Estimates, from a fitted model

# ML-estimated volume per atom [Å³]; ML-estimated Debye temperature [K]; ML-estimated room-temperature thermal conductivity [W/mK]
B₂Rh₂O₇F₂: 11.52 350 6.7
Y₀.₃Gd₀.₇B₆O₁₂: 10.88 570 5.1
monoclinic TeS₂H₈N₄F₄ (C2/c): 11.80 229 1.1
RbGdH₂Se₂O₉: 14.52 273 1.5
cubic N₃Ge (Pm3̄n): 11.44 561 24
La0.35K0.15Sr0.425Ca0.075FeO3: 11.76 505 3.5
CrHg(OCN)₄: 16.44 233 1.9
Mo2As2PbO12: 13.85 339 1.9
Rb₂CuF₄: 17.23 251 1.5
Cs₃W₂Br₉: 33.3 121 0.72
BaMnSe₂O₇: 15.00 284 1.5
Cs₂Na₀.₉₉Ag₀.₀₁CrF₆: 16.85 288 1.1
DyH₃CSO₇: 10.65 362 1.5
cubic NScSnPd (F4̄3m): 15.71 295 19
Cu₂H₇NiO₉P: 8.82 457 2.5
SrHfBr₆O₁₈: 15.68 242 1.3
RbCaPO₄: 14.47 419 1.9
Rb₁.₅₉Ni₀.₉₇V₀.₄₁F₆: 15.47 274 1.2
CrH₇C₄S₂O₂: 11.75 277 2.0
CeAl₃C₂: 14.52 530 7.5
K₉SiC₂NO: 28.4 221 1.0
FeIO: 21.1 211 4.4
GdSeF (P21/m): 20.1 279 2.7
SiAsH₉C₃OCl₄: 14.78 199 1.3
LaMn₃Al₄O₁₂: 9.51 715 5.0
TlTe₀.₉₄Pt₀.₀₆F₆: 17.69 144 0.75
RbAlSe₂: 30.7 162 1.2
Ba₃Na₂V₂Br₄O₇: 21.0 235 1.4
AgEr(PSe₃)₂: 24.6 179 1.9
Sr₆MoH₅O₃F₃: 15.40 340 1.5
orthorhombic NiTePH₃O₄ (Pna2₁): 12.20 315 2.2
CuH5B3OClN3 (P21/c): 10.73 353 2.5